ML-r2SCAN+rVV10 gives a V(110) contact to single-layer BiOI a rigid work of separation of 1.0 J m⁻².

ML-PBEsol gives LiPtSb$_2$ in P$\bar{3}$m1 an intrinsic resistivity at 300 K of 22 micro-ohm cm.